{"compound": "zircon-type NbBO4(110)/hexagonal MoS2(0001) heterojunction", "method": "ML-r2SCAN+rVV10 with HSE06 band edges", "barrier height for holes going from NbBO4 to MoS2 [eV]": -3.53}
{"compound": "Ag2Ta3TeS6", "space_group": "Amm2", "method": "ML-r2SCAN meta-GGA", "ħω_p [eV]": 2.17}